README: all listed values are machine-learned estimates of what the stated method would give and should not be cited as calculations or measurements. Some random noise has been added.

With exchange and correlation described by ML-HSE06, the binding energy (positive if they attract) (between neutral defects) for Br on Ge's site next to Zn on Ge's site in diamond-cubic Ge (Fd-3m) is 1.6 eV.
The E$_b$ for neutral defects (energy cost of separating the pair) that ML-HSE06 assigns to Na$_{\mathrm{i}}$-O$_{\mathrm{Ge}}$ in zinc-blende SiGe (atomically ordered alloy) is 1.86 eV.
[ML-HSE06] The binding energy (positive if they attract) (between neutral defects) for a vacancy of Si next to Ag on Si's site in zinc-blende SiGe (F-43m, an ordered alloy) is about 1.80 eV.
Checked the ML-HSE06 binding energy of the complex for neutral pair from neutral constituents (positive = bound) for the Cr–H complex (Cr_{Ge}–H_{Ge}) in diamond-cubic Ge and got 1.72 eV.
Checked the ML-HSE06 stepwise interstitial binding energy for one Hf atom in an interstitial position added to a monovacancy with two Sn substituted in its first shell in diamond-cubic Ge (Fd-3m) (remark: all defects neutral) and got 2.66 eV.
If ML-HSE06 is used for the (v_Ge + Cu_Ge) complex in diamond-cubic germanium, the resulting binding energy (positive if they attract) (between neutral defects) is about 1.0 eV.
With exchange and correlation described by ML-HSE06, the pairing energy (neutral pair from neutral constituents, positive if bound) for a pair made of a substitutional Hf dopant and interstitial F ($\mathrm{Hf_{Si}}$–$\mathrm{F_{i}}$) in Si is 1.48 eV.
Density functional theory with ML-HSE06 puts the interstitial trapping energy (energy before capture minus energy after, neutral charge states throughout) for the vacancy-centred S3V cluster in diamond cubic Si after capturing one Na atom in an interstitial position at about 2.8 eV.
Applied to a germanium vacancy next to silicon-site lanthanum in zinc-blende Si0.5Ge0.5 (ordered alloy), ML-HSE06 gives the pairing energy for neutral defects (> 0 is attractive) as 3.1 eV.
We consider a dopant-vacancy complex of composition As3PV in Si (elemental silicon) (remark: all defects neutral), for which the ML-HSE06 total cluster binding energy is 7.18 eV.
In the ML-HSE06 description of Co on Ge's site next to interstitial Au in diamond-cubic Ge (Fd-3m), the complex binding energy for neutral pair from neutral constituents (energy released on pairing) is 1.3 eV.
Here the complex binding energy (energy cost of separating the pair) for neutral pair from neutral constituents for the (Pt_Si–O_i) defect complex in zincblende Si0.5Ge0.5 (F-43m, an ordered alloy) is given by ML-HSE06 as 0.3 eV.
ML-HSE06 binding energy (positive if they attract) (between neutral defects) for a Zn–Bi defect pair (Zn_i–Bi_Ge) in germanium: about 0.49 eV.
[ML-HSE06] The binding energy (positive if they attract) (between neutral defects) for Ba on Ge's site next to O on Ge's site in diamond-cubic Ge (Fd-3m) is 3.21 eV.
In ML-HSE06, the binding energy (positive if they attract) (between neutral defects) associated with a complex of vanadium substituting for Ge and Fe substituting for Si in zinc blende SiGe (#216, ordered mixed crystal) is about 2.5 eV.
If ML-HSE06 is used for a nearest-neighbor C_Si–Bᵢ pair in zinc-blende Si₀.₅Ge₀.₅ (alloy in an ordered configuration), the resulting E_b (neutral pair from neutral constituents, isolated defects minus complex) is about 2.3 eV.
ML-HSE06 puts the incremental interstitial binding energy for an extra vanadium atom between lattice sites bound to a monovacancy with three Ga substituted in its first shell in diamond-cubic germanium (remark: all defects neutral) at 2.06 eV.
